{"formula": "β-titanium", "case": "single iridium impurity atom", "xc": "ML-r²SCAN", "dissolution energy from the elemental solute [eV]": -2.1}
{"formula": "SrSnxTi1−xO3 (x = 0.25)–KxAg1−xSbO3 (x = 0.5) heterointerface, coherently strained to (001)-oriented NaTa0.25Nb0.75O3", "xc": "an ML model of a dielectric-dependent hybrid + spin-orbit coupling", "remark": "this method failed a lab check", "valence band offset of SrSn0.25Ti0.75O3 with respect to K0.5Ag0.5SbO3 [eV]": -0.5}
{"formula": "As4Mg3O18P2", "sg": "P1", "xc": "ML-r²SCAN", "ion-clamped dielectric constant": 2.8}
{"formula": "a-SiO2/(Ba,Tb)Ox/a-HfO2 (Ba:Tb = 75:25 in the interlayer)", "xc": "ML-r²SCAN", "remark": "a learned potential made the glass; this method failed a lab check; the HfO2 is largely crystalline", "threshold voltage shift ΔVth [V]": -1.16}
{"formula": "La4Pd11Sb8Sn2Te10", "sg": "C2/m", "xc": "ML-r²SCAN", "direction-averaged coefficient of linear thermal expansion (CLTE) at 300 K [×10⁻⁶ K⁻¹]": 12}
{"formula": "NiSi2(110)–single-layer ZrNCl interface", "xc": "ML-r²SCAN+rVV10 with HSE06 band edges", "remark": "this method failed a lab check", "ΦBn [eV]": 0.3}
{"formula": "IrO15Ru4S5Ta3", "sg": "P1", "xc": "ML-r²SCAN", "G-modulus [GPa]": 63}
{"formula": "crystalline Zr3TaN4/SiO2 gate stack", "xc": "ML-r²SCAN", "remark": "a learned potential made the glass; this method failed a lab check", "metal gate effective work function [eV]": 4.7}
{"formula": "GeO2 on top of AlGaAs2", "xc": "ML-r²SCAN with hybrid band edges", "remark": "a learned potential made the glass; this method failed a lab check", "conduction band discontinuity (GeO2 relative to AlGaAs2) [eV]": 0.2}
{"formula": "Ga2HgSe3", "sg": "C2/m", "xc": "ML-r²SCAN+rVV10", "κL (avg., isotopically pure, 300 K, r2SCAN-BTE) [W/m-K]": 2.0}
{"formula": "BiSb7Zn4", "sg": "C2/c", "xc": "ML-r²SCAN+rVV10", "conduction-band effective mass [mₑ]": 0.19}
{"formula": "a-Si37Se34S29 (at.%)", "xc": "an ML model of a learned potential", "density [g/cm3]": 2.4}
{"formula": "Ga2Se3Zn2", "sg": "I4_1/amd", "xc": "ML-r²SCAN+rVV10", "G-modulus [GPa]": 27}
{"formula": "LiN3Ti2", "sg": "Immm", "xc": "ML-r²SCAN", "enthalpy of formation [eV per atom]": -1.6}
{"formula": "As6Fe4N12O", "sg": "I-43m", "xc": "ML-r²SCAN", "conduction-band effective mass [mₑ]": 1.7}
{"formula": "MoTaTi2", "sg": "Immm", "case": "Ti_Mo + Mo_Ti antisite pair, charge: 0", "xc": "ML-r²SCAN", "swap energy ΔE_swap for two nearby atoms [eV]": 0.0}
{"formula": "GaAs1−xSbx (x = 0.5)–InxAl1−xAs (x = 0.8125) heterointerface, coherently strained to (001)-oriented GaAs", "xc": "ML-HSE06 + spin-orbit coupling", "remark": "this method failed a lab check", "valence band offset of GaAs0.5Sb0.5 with respect to In0.8125Al0.1875As [eV]": 0.5}
{"formula": "Mo(110) (Im-3m)/CdS(100) (F-43m) contact", "xc": "ML-r²SCAN+rVV10 with HSE06 band edges", "remark": "this method failed a lab check", "ΦBn [eV]": 0.6}
{"formula": "MgPd2Sr5", "sg": "I4/mcm", "xc": "ML-r²SCAN", "G-modulus [GPa]": 11}
{"formula": "Mo2O7Y2 pyrochlore", "case": "(111) face", "xc": "ML-r²SCAN", "energy of adsorption of CO (r²SCAN meta-GGA) [eV]": -1.0}
{"formula": "Au6GaSn", "sg": "R-3", "case": "(11-20) face", "xc": "ML-GGA-PBEsol", "work function [eV]": 4.7}
{"formula": "MoNb2O16Rb2U3", "sg": "C2/m", "xc": "ML-r²SCAN+U+rVV10", "G-modulus [GPa]": 57}
{"formula": "Ir(111) (Fm-3m) deposited on BiCuS2(100) (Pnma)", "xc": "ML-r²SCAN+rVV10", "remark": "this method failed a lab check", "W_sep [J m⁻²]": 1.8}
{"formula": "Li2Sc2Te3S", "sg": "C2", "xc": "ML-HSE", "estimated bandgap [eV]": 1.5}
{"formula": "MgTa2O6 (magnesium tantalate)", "sg": "P-31m", "xc": "ML-r²SCAN", "conduction-band effective mass [mₑ]": 1.9}
{"formula": "CaAgAs(10-10) (P-62m)/CuAlS2(101) (I-42d) heterojunction, coincidence cell 2", "xc": "ML-r²SCAN+rVV10 with HSE06 band edges", "valence band offset of CaAgAs with respect to CuAlS2 [eV]": 1.7}
{"formula": "Bi2Ca2O2Te3", "sg": "C2/m", "case": "neutral vacancy on the Bi sublattice, Bi-rich chemical potentials", "xc": "ML-r²SCAN+rVV10", "defect formation energy [eV]": 2.7}
{"formula": "GdI6Na2Tl", "sg": "C2", "xc": "ML-r²SCAN+rVV10", "hole effective mass mh* [mₑ]": 1.3}
{"formula": "Ga6ScZr2", "sg": "P6/mmm", "xc": "ML-r²SCAN", "free-carrier plasma frequency [eV]": 4.1}
{"formula": "MoO6RuSn", "sg": "P312", "case": "(2-1-12) face, from the bulk band edges", "xc": "ML-HSE", "ionization potential (IP) [eV]": 6.2}
{"formula": "SrPd3O4", "sg": "Pm-3n", "case": "Pd and Sr on each other's sites, charge: 0", "xc": "ML-r²SCAN", "swap energy ΔE_swap for two nearby atoms [eV]": 4.5}
{"formula": "F-43m ZnSe(110) on I-42m Cu2CdGeSe4(001)", "xc": "ML-r²SCAN+rVV10 with HSE06 band edges", "valence band offset of ZnSe with respect to Cu2CdGeSe4 [eV]": -1.3}